Estimates, from a fitted model

Columns: ML-estimated transverse speed of sound [km/s]; ML-estimated compression modulus [GPa]
SrLi1.08Cd11.92: 1.80 46.6
CrSbZr: 2.80 111
H23Tb6: 3.16 71
GaHf2N: 2.98 194
Mg1.98Cd0.02Si0.79Sn0.2Sb0.01: 4.23 51
GdNb3O9: 3.40 147
Ni4Sn3.5Sb8.5: 2.31 76
AlF2O: 4.98 78
Mo2Pd: 2.78 245
Rh0.51Pb2.49: 1.15 48.0
La0.17Co3.6Sr0.4Bi11.64: 1.48 60
Cu4ErMn (space group F-43m): 2.34 111
Si0.97Ge0.03: 4.98 94
Cl4LiRb3: 1.77 18.2
AgScTe2: 1.77 46.8
Ag2Se0.96S0.04: 1.21 65
Ti0.85Zr0.15N0.93: 5.8 283
AlBiCuSe: 1.78 56
EuBr3: 1.45 23.8
Mg2.97Y0.03Sb1.5Bi0.5: 1.82 41.7